Surrogate-model predictions

When a complex of a vacancy left by a missing As atom and the P_In substitutional defect at nearest-neighbour separation in In0.5Ga0.5As, with In and Ga in alternate (001) planes (the real alloy is mostly random) is calculated with estimated HSE06, the binding energy associated with P_In(0) + v_As(+1) → P_In–v_As(+1) is 0.71 eV.
When migration of interstitial Cr in Si (Fd-3m) (diamond-cubic, charge 0) is calculated with surrogate HSE06, the migration enthalpy is 0.96 eV.
When Hf migration by the vacancy mechanism in SiC (P63mc) (4H, on C's site, paired with a vacancy of C, charge 0) is calculated with estimated r2SCAN, the migration enthalpy is 5.06 eV.
We ran surrogate HSE06 on a complex of O substituting for Sb and Si substituting for Ga in cubic GaSb and found that its fixed-charge binding energy (q = 0) is 0.76 eV.
When interstitial Pd diffusion in ZrO2 (P21/c) (monoclinic, charge +1) is calculated with ML-estimated r2SCAN, the migration barrier is 2.77 eV.
We ran ML-estimated HSE06 on the B_Si-Ta_Si complex in sinoite (Si2N2O) and found that its binding energy with the Fermi level at the valence band's top is 0.23 eV.
When the Si-on-W substitution with a single Cr interstitial as its nearest neighbour in bulk 2H-WS2 is calculated with ML-estimated HSE06, the charge-neutral pair binding energy is 3.2 eV.
We ran estimated HSE06 on a Sn_Al substitution beside O replacing a N atom in wurtzite AlN (remark: shallow levels aren't counted) and found that its 0/-2 level relative to the VBM is 5.26 eV.
When Lu in place of one Zr atom next to a N atom at an interstitial site in zircon (ZrSiO4) is calculated with surrogate HSE06, the fixed-charge binding energy for Lu_Zr(-1) + N_i(0) → Lu_Zr–N_i(-1) is 0.24 eV.
When the nearest-neighbour pair of substitutional Sn on the Si site and the V_N defect in β-Si3N4 (P63/m) is calculated with ML-estimated HSE06 (remark: shallow levels aren't counted), the 0/-1 level below the conduction band minimum is 3.05 eV.
When the Bi_C-Zn_C complex in C (Fd-3m) is calculated with ML-estimated HSE06 (remark: shallow levels aren't counted), the transition level above valence band (+1/0) is 2.4 eV.
When Sn_i(0) in garnet Y3Al5O12 is calculated with estimated r2SCAN, the activation energy for migration is 0.66 eV.
We ran estimated HSE06 on the Ca_Ce-Mo_Ce complex in ceria (CeO2) (remark: shallow levels aren't counted) and found that its +2/0 transition level relative to the CBM (downward) is 2.75 eV.
We ran estimated HSE06 on a nearest-neighbor pair of a vacant Sc site and Be in place of one Sc atom in cubic Sc2O3 (Ia-3) and found that its complex binding energy, Be_Sc(-1) + v_Sc(-1) → Be_Sc–v_Sc(-2) is 0.95 eV.
We ran ML-estimated HSE06 on O on Ga's site next to a vacancy of Ga in monoclinic Ga2O3 (remark: shallow levels aren't counted) and found that its depth of the -1/-2 level below the CBM is 2.03 eV.
When Hf interstitial [+2] in zinc-blende ZnSe is calculated with ML-predicted HSE06, the migration energy is 1.45 eV.
When an extra, interstitial H atom next to a Ni_i interstitial in cubic Y2O3 (Ia-3) is calculated with surrogate HSE06, the pair binding energy (H_i(-1) + Ni_i(-1) → H_i–Ni_i(-2)) is -0.04 eV.
We ran estimated HSE06 on Zr on interstitial sites, q = +2 in BAs (zinc-blende) and found that its kinetic barrier to long-range diffusion is 2.1 eV.
When interstitial Be next to interstitial Co in alpha-Al2O3 (R-3c) is calculated with ML-estimated HSE06 (remark: shallow levels aren't counted), the depth of the +4/+3 level below the CBM is 5.5 eV.
We ran ML-estimated HSE06 on a complex of indium replacing a titanium atom and interstitial lithium in rutile TiO2 (P42/mnm) and found that its neutral binding energy is 3.13 eV.
We ran surrogate HSE06 on Mg on Ge's site next to interstitial Fe in quartz-type GeO2 (remark: shallow levels aren't counted) and found that its transition level above valence band (+1/0) is 1.99 eV.
We ran ML-HSE06 on substitutional Ta on the Hf site adjacent to C at an interstitial site in monoclinic HfO2 (remark: shallow levels aren't counted) and found that its ε(+3/+1) − E_V is 2.72 eV.
We ran ML-predicted HSE06 on substitutional N on the B sublattice paired with Si at a B site in bulk hexagonal BN and found that its binding energy of the pair in charge state +2 is -0.76 eV.
When substitutional Ca on the Mg sublattice beside B substituting for Mg in B1 MgO is calculated with ML-HSE06 (remark: shallow levels aren't counted), the ε(+2/+1) referenced to the valence band edge is 0.16 eV.
We ran ML-estimated HSE06 on one F atom in place of a host Te atom with the Te vacancy as its nearest neighbour in zinc-blende ZnTe and found that its binding energy when E_F lies at the conduction band's bottom is 0.5 eV.
When interstitial Co next to interstitial H in zinc-blende GaAs (F-43m) is calculated with estimated HSE06 (remark: shallow levels aren't counted), the transition level above valence band (+2/0) is 0.4 eV.
We ran ML-HSE06 on mobile interstitial Ta [+4] in SiGe (F-43m) (ordered zinc-blende) and found that its rate-limiting migration barrier is 2.11 eV.
We ran ML-HSE06 on an interstitial C atom directly beside O at an interstitial site in bixbyite In2O3 (remark: shallow levels aren't counted) and found that its depth of the +4/+2 level below the CBM is 1.73 eV.
We ran surrogate HSE06 on an extra, interstitial C atom beside S substituting for O in α-quartz SiO2 (P3221) (remark: shallow levels aren't counted) and found that its transition level above valence band (+1/0) is 3.32 eV.
We ran ML-estimated HSE06 on Y substituting for La with a single Cl atom replacing O as its nearest neighbour in hexagonal La2O3 (P-3m1) (remark: shallow levels aren't counted) and found that its E_C − ε(0/-1) is 0.27 eV.
We ran ML-estimated HSE06 on the 1NN complex of a single Hf interstitial with a single N interstitial in Hf0.5Zr0.5O2 in hafnia's polar orthorhombic form, with Hf and Zr in alternate (001) planes (remark: shallow levels aren't counted) and found that its transition level above valence band (+6/+5) is 1.15 eV.
When the Ge_Zn-Li_i complex in wurtzite ZnO (P63mc) is calculated with ML-HSE06, the Fermi-level-dependent binding energy at the valence band's top is -0.97 eV.